Machine-learning estimates, not calculations

V3Si (110) grown on ZrRu (100); estimated r²SCAN+rVV10; ideal work of separation 5.41 J/m^2
Zr3Te (110) grown on ZnSe (110); estimated r²SCAN+rVV10 (remark: this method failed a lab check: work of separation); ideal work of separation 2.73 J/m^2